Estimated by a model fitted to DFT

Formula, Method, Separation work [J m-2]
Pm-3m CuAu3(100) on Fm-3m TiC(100), estimated r2SCAN+rVV10, 2.54
P2/c Lu2WO6(001) on Pnma Ca3SiO(001), estimated r2SCAN+rVV10, 1.73